1. Be8Si9Ni8Ge7 [R-3]: ML-r2SCAN meta-GGA magnetic moment per atom 0.000 μ_B/atom
2. LuWO4 [Cmmm], (041) surface: ML-r2SCAN+U occupied surface-state level above the bulk VBM 0.56 eV
3. Np4S8Cl3F [P1]: ML-r2SCAN + spin-orbit coupling r2SCAN gap with SOC 0.46 eV
4. KAg3Mn(CN)6 [P312]: ML-r2SCAN meta-GGA Froehlich coupling parameter of the electron polaron 3.08
5. Zn5TeS4(31-2) surface [C2/m], from the bulk band edges: ML-r2SCAN meta-GGA conduction band minimum below the vacuum level 4.06 eV
6. SrCu(TeO3)2 [C2/c]: ML-r2SCAN+U largest magnetic moment from the spin density integrated over an atomic sphere 0.68 μB
7. Tb5Y5NiTe8Ir [P1]: ML-r2SCAN meta-GGA Fermi-level density of states 0.427 per eV per atom
8. Mg9In3O2 [P4mm]: ML-r2SCAN meta-GGA figure of merit ρ0λ 21.1 ×10⁻¹⁶ Ω m²
9. SrCa4Se5 [C2/m], 300 K: ML-r2SCAN meta-GGA upper cut-off frequency enclosing 50% of the integrated spectral thermal conductivity κ(ω) 67.1 cm-1
10. Ag2Cu2Si8O19 [R-3m]: ML-r2SCAN shifted to the HSE06 gap α_direct at λ = 589 nm 0.0 per μm
11. Sm2AlCrO6 [P2_1/c]: ML-r2SCAN+U electron DOS effective mass 2.67 m₀
12. ScZrIn2 [Cmmm]: ML-r2SCAN meta-GGA density of states at the Fermi energy 0.531 per eV per atom
13. NiPd(BO3)2 [R-3]: ML-r2SCAN+U vl 7.77 km/s
14. iron(III) sulfate fluoride (Fe(SO4)F) [P-1], 300 K: ML-r2SCAN+U lattice contribution to the thermal conductivity 3.6 W m-1 K-1
15. Ca2Rh2In [Immm]: ML-r2SCAN meta-GGA 550 nm reflectance 49.7 %
16. Sr2TlVO5 [P4/nmm]: ML-r2SCAN+U atomic volume 15.7 A^3/atom
17. amorphous Y0.57Zr0.22W0.15Al0.06O1.835: ML-r2SCAN with HSE06's shift (remark: a learned potential made the glass; this method failed a lab check) refractive index (633 nm) 2.041
18. Sc2P [Pnma]: ML-r2SCAN meta-GGA rms Fermi velocity ⟨v_F²⟩^(1/2) 2.10 ×10⁵ m/s
19. C11H16N2O4S [P2_1]: ML-r2SCAN+rVV10 E_coh 4.61 eV atom⁻¹
20. Mg2AgIn3 [Ibam]: ML-r2SCAN meta-GGA (remark: probably metallic, and in good metals electrons carry most of the heat) minimum lattice thermal conductivity 0.429 W m-1 K-1
21. Ca3HfSi2O9 [Cmc2_1], aluminum-for-hafnium substitution, growth conditions most conducive to defect formation: ML-r2SCAN with HSE06 band edges (remark: further charges may be stable) defect formation energy at the valence band maximum (q = +2) 0.89 eV
22. CaZr5BeBN9 [Cmcm]: ML-r2SCAN meta-GGA predicted Eg^dir 0.98 eV
23. NbMn6In5 [Cmmm]: ML-r2SCAN meta-GGA rms Fermi velocity ⟨v_F²⟩^(1/2) 3.12 ×10⁵ m/s
24. Zr3Sn2Ag3 [P6/mmm]: ML-r2SCAN meta-GGA bulk modulus 109 GPa
25. Cs3SbSeO3 [R3c]: ML-r2SCAN + spin-orbit coupling r2SCAN gap with SOC 3.19 eV
26. SrRb2HgF6 [Cmmm]: ML-r2SCAN meta-GGA magnetic moment per atom 0.000 μ_B/atom
27. MgTaVO6 [P4_2nm]: ML-r2SCAN meta-GGA in-plane (ab) hole effective mass 1.61 m₀
28. MnAl2Fe3CoIr3 [Pm]: ML-r2SCAN meta-GGA 66 component of the elastic stiffness tensor in Voigt notation 89.6 GPa
29. Fd-3m ZnAl2O4(100) on I-4 Cu2ZnSnS4(001), fit 2: ML-r2SCAN+rVV10 with HSE06 band edges conduction-band offset (ZnAl2O4 minus Cu2ZnSnS4) 1.88 eV
30. LaMoO4F [C2/m], (11-2) surface, from the bulk band edges: ML-HSE06 hybrid DFT conduction band minimum below the vacuum level 3.96 eV
31. orthorhombic Pb2OClF(010) covered by α2-Ti3Al(0001): ML-r2SCAN+rVV10 with HSE06 band edges (remark: this method failed a lab check) barrier height ΦBp 2.53 eV
32. Tb3SbO3 [C2/m], oxygen on the antimony site, growth conditions most conducive to defect formation: ML-r2SCAN with HSE06 band edges (remark: further charges may be stable) defect formation energy at the valence band maximum (q = 0) 1.13 eV